## Mo(100)/PbF4(001), fit 2
ML-r2SCAN+rVV10 results
remark: this method failed a lab check
separation work: 4.7 J/m2

## Fddd RuAl2(101) on Fm-3m Cu(100)
ML-r2SCAN+rVV10 results
remark: this method failed a lab check
separation work: 3.2 J/m2

## Ge2As2Te5(0001)/LaInO3(100)
ML-r2SCAN+rVV10 results
remark: this method failed a lab check
separation work: 0.4 J/m2

## Mo2B(101)/AgInTe2(001)
ML-r2SCAN+rVV10 results
remark: this method failed a lab check
separation work: 2.4 J/m2

## ScS(100)/MoO3(100)
ML-r2SCAN+rVV10 results
remark: this method failed a lab check
separation work: 2.2 J/m2

## TaC(100)/Cu2ZnSnS4(100)
ML-r2SCAN+rVV10 results
remark: this method failed a lab check
separation work: 1.0 J/m2

## P21/c Co2Al9(001) on Fd-3m Ge(110), fit 2
ML-r2SCAN+rVV10 results
remark: this method failed a lab check
separation work: 2.1 J/m2

## Co2Si(101)/YCuO2(10-10)
ML-r2SCAN+rVV10 results
remark: this method failed a lab check
separation work: 1.6 J/m2

## P-3m1 Ag2F(01-11) on Fm-3m Li2Se(110)
ML-r2SCAN+rVV10 results
remark: this method failed a lab check
separation work: 1.0 J/m2

## WTe2(001)/GeS(001)
ML-r2SCAN+rVV10 results
remark: this method failed a lab check
separation work: 0.3 J/m2

## Fd-3m LaRu2(111) on P4/nmm LaSF(001), fit 3
ML-r2SCAN+rVV10 results
remark: this method failed a lab check
separation work: 1.3 J/m2

## GaSb(110)/CaMg2As2(10-11)
ML-r2SCAN+rVV10 results
remark: this method failed a lab check
separation work: 0.4 J/m2